Estimates, from a fitted model

Each compound, then its ML-estimated elastic constant C12 [GPa]
Fe0.7Ni3.3: 151
LaRuIn5: 47.0
Na0.94Ca0.05Co0.95O2: 96
Nb3.97Ge0.03: 134
Pr0.8Y0.2: 23.4
Lu2Zr2O7: 105
Hf(SeO4)2: 57
Rb3ScB2I6Cl6: 8.1